These calculated values have been blurred a little, so none is exact

{"compound": "monoclinic HfO2", "system": "N substituting for O directly beside Lu at a site normally held by Hf", "method": "approximate HSE06", "binding energy (positive if they attract) (between neutral defects) [eV]": 1.7}